Neural-network predictions for known or invented materials (not first-principles results).

Calculations on Sc2Pt4Zn3In in P-4m2, no. 115 with ML-DFT (r2SCAN) yield a plasma frequency of 4.39 eV.

Calculations on CdZn4TeSe4 in I-4m2, no. 119 with ML-DFT (r2SCAN) yield an electronic permittivity by r2SCAN of 6.73.

Calculations on β-In0.5Ga1.5O3/β-Al0.25Ga1.75O3 on β-Al0.25Ga1.75O3(010) with an ML model of a dielectric-dependent hybrid + SOC (remark: this method failed a lab check) yield an electron barrier from the first layer into the second of 0.78 eV.

With ML-DFT (r2SCAN), we obtain for Na2CeF6 in P321, no. 150 an energy of formation of -3.59 eV/atom.

Calculations on Ti2O2(SeO3) in Aem2, no. 39 with ML-DFT (r2SCAN) yield an electronic permittivity of 5.23.

Calculations on a neutral C vacancy in ScGa3C3 in P63/mmc (C-rich) with ML-DFT (r2SCAN) yield a defect formation energy of 0.46 eV.

With ML-r2SCAN+rVV10, we obtain for orthorhombic SrSn(111) on top of cubic YPt3(100) (remark: this method failed a lab check) a work of separation of 2.92 J/m².

Calculations on amorphous Al0.55Si0.26Sc0.19O1.33N0.2 with ML-r2SCAN+rVV10 (remark: a learned potential made the glass) yield a Young's modulus of 134 GPa.

Calculations on P6/mmm LaZn5(10-10) on F-43m GaP(100), fit 2 with ML-r2SCAN+rVV10 (remark: this method failed a lab check) yield a work of separation of 2.25 J/m².

With ML-r2SCAN+rVV10, we obtain for Fm-3m ZrO2(111) on Pnnm RuP2(010) (remark: this method failed a lab check) a work of separation of 0.93 J/m².

Calculations on Si/GaAs0.6875P0.3125, pseudomorphic on GaAs(001) with ML-HSE06 + SOC (remark: this method failed a lab check) yield a hole barrier from the first layer into the second of -0.01 eV.

Calculations on NiSi(InO3)2 in R-3, no. 148 with ML-r2SCAN+U (remark: without LO-TO splitting) yield a top optical phonon of 746 cm-1.

With ML-HSE06 + SOC, we obtain for GaAs0.8125P0.1875/Si on GaAs(001) (remark: this method failed a lab check) an electron barrier from the first layer into the second of -0.73 eV.

With ML-r2SCAN and r2SCAN+rVV10, we obtain for CaYAgS3 in Cmcm, no. 63 a static permittivity of 18.0.

Calculations on amorphous In2O3/Sc2O3-doped SiO2 (11.5 mol% In2O3 and 9.7 mol% Sc2O3) with ML-r2SCAN+rVV10 (remark: a learned potential made the glass) yield a density of 3.29 g/cm³.

Calculations on ordered Zn0.75Mg0.25O in Pmn21, no. 31 with ML-r2SCAN+U yield a hole mass of 2.34 m_e.

With ML-DFT (r2SCAN), we obtain for TaIr on top of ZnTe(001) an interface energy of 1.40 J/m².

With ML-r2SCAN+rVV10 with HSE06 band edges, we obtain for the 1L-PtSe2/Re(10-10) interface (remark: this method failed a lab check) an electron barrier of 1.52 eV.

Calculations on the (111) surface of MoNi3 in Pm-3m with ML-DFT (r2SCAN) yield an adsorption energy of H by r2SCAN of -0.77 eV.

Calculations on amorphous SiO2/HfO2 with an oxide layer of 50% Mg and 50% Sc, at 10.9×10¹⁴ cations/cm² with ML-DFT (r2SCAN) (remark: a learned potential made the glass; this method failed a lab check; the HfO2 is largely crystalline) yield a threshold shift of -0.256 V.

Calculations on BaSn2Ge2 in P4/nmm, no. 129 with ML-DFT (r2SCAN) yield a plasma frequency of 5.32 eV.

Calculations on Mn3Ni in Pmmn, no. 59 with ML-DFT (r2SCAN) yield an energy of formation of -0.11 eV/atom.

Calculations on InP/Hg0.0625Cd0.9375S on InP(001) with ML-HSE06 + SOC (remark: this method failed a lab check) yield an electron barrier from the first layer into the second of -0.26 eV.

Calculations on La0.5Y0.5Al0.5In0.5O3/PbSnO3, pseudomorphic on Ba0.5Pb0.5TiO3(001) with an ML model of a dielectric-dependent hybrid + SOC (remark: this method failed a lab check) yield an electron barrier from the first layer into the second of -2.43 eV.

Calculations on α-Al(110) on top of CsCl-type HoRh(110) with ML-r2SCAN+rVV10 (remark: this method failed a lab check) yield a work of separation of 2.84 J/m².

Calculations on RbIn2NpI6 in R3, no. 146 with ML-r2SCAN+U+rVV10 yield a hole mass of 5.0 m_e.

With ML-r2SCAN, from the Fermi surface, we obtain for Cu5B3As10PSe2 in Pnma, no. 62 a mean plasma frequency of 2.05 eV.

With ML-DFT (r2SCAN), we obtain for the (101) surface of La3Nb2N6 in I4/mmm an adsorption energy of S by r2SCAN of -2.92 eV.

With ML-DFT (r2SCAN), we obtain for ZnAl2Si4C6 in P-3m1, no. 164 an electronic permittivity by r2SCAN of 7.22.

Calculations on SrSnO3/BiYO3, pseudomorphic on SrSn0.5Ti0.5O3(001) with an ML model of a dielectric-dependent hybrid + SOC (remark: this method failed a lab check) yield a hole barrier from the first layer into the second of -1.87 eV.

Calculations on BaAgZnO3 in Pmm2, no. 25 with ML-DFT (r2SCAN) yield a plasma energy in r2SCAN of 2.49 eV.

Calculations on Li in an interstitial position in Zn2Sn2Sb3As in C2, no. 5 (at the allowed chemical potentials that minimize its formation energy) with ML-r2SCAN+rVV10 with HSE06 band edges (remark: further charges may be stable) yield a formation energy with Fermi level in mid gap of 0.58 eV.